formula  symmetry  functional  estimated band-gap energy [eV]
MnSc4Cr5IO28  P1  ML-r²SCAN+rVV10  1.31
KSb(SO4)2  P21/c  ML-r2SCAN  4.99
Ca3 Rh1  Pm-3m  ML-PBEsol  0.00
ordered TiSn0.125Ge0.875Te4  I-4  ML-vdW-DF3-opt2  0.03
S4 Sc4 Ti1  P-1  ML-r2SCAN  0.00
Cr1 F6 In1 Zn1  C2  ML-r²SCAN+U  2.92
As4 O39 P8 Si12  P-1  ML-r²SCAN+U+rVV10  4.22
KMgZnGaSe2O10  P-1  ML-r2SCAN  3.42
Gd6 Rh1 S8  R-3  ML-r2SCAN  0.00
La2Zn4SnGe3  P-4m2  ML-r2SCAN  0.00
Ge4 Ir3 Rh1 Zr2  P-4m2  ML-r2SCAN  0.00
Ag1 Ga2 Li2  R-3m  ML-r2SCAN  0.00
Nb1 O7 Sc1 Sr2  P4/mmm  ML-r2SCAN  0.11
ordered YTe0.5Se0.25S0.25  P1  ML-r²SCAN+rVV10  0.00
PdGeO4  P2/m  ML-r²SCAN+rVV10  0.54
Ir1 O7 Sb2  Cmmm  ML-r²SCAN+rVV10  0.00
Hf5 Sr8  C2/m  ML-r2SCAN  0.00
Ir1 La2 Sn3  Fmmm  ML-r2SCAN  0.00
ordered SiMo0.75W0.25O4  P21/c  ML-r²SCAN+rVV10  0.35
Bi6 La3 Rh4 Sr3  Cmcm  ML-r2SCAN  0.00
I5 Mg1 Y1  C2/m  ML-r²SCAN+U+rVV10  2.83
Mg2 Na3 O6 Ta1  C2/m  ML-r2SCAN  5.00
Ca2 Pt9 Rh1  R-3m  ML-r2SCAN  0.00
La2 Mg2 Y3  Cmmm  ML-r2SCAN  0.00